{"formula": "orthorhombic TaTe3AsS3", "sg": "Immm", "xc": "ML-DFT-r2SCAN", "orientation-averaged linear expansion coefficient α(300 K) [ppm/°C]": 17.1}
{"formula": "monoclinic Ba3YCu5S31", "sg": "C2/m", "xc": "ML-r2SCAN+rVV10, quasi-harmonic to first order", "r²SCAN orientation-averaged coefficient of linear thermal expansion at 300 K [ppm/°C]": 18.2}
{"formula": "tetragonal TiMn3Rh4", "sg": "P4/mmm", "xc": "ML-r2SCAN, quasi-harmonic to first order", "r²SCAN orientation-averaged coefficient of linear thermal expansion at 300 K [ppm/°C]": 9.8}
{"formula": "NiAg8", "sg": "I4/mmm", "xc": "ML-r2SCAN, quasi-harmonic to first order", "r²SCAN orientation-averaged coefficient of linear thermal expansion at 300 K [ppm/°C]": 19.2}